Surrogate-model predictions

With ML-predicted r2SCAN+rVV10, we obtain for Pm-3m NdZn(110) on C2/m CuAl(11-2) a work of separation W_sep of 2.55 J m⁻².
With ML-predicted r2SCAN+rVV10, we obtain for a film of tetragonal CaCrO4(110) on tetragonal HfO2(101) a work of separation W_sep of 1.02 J m⁻².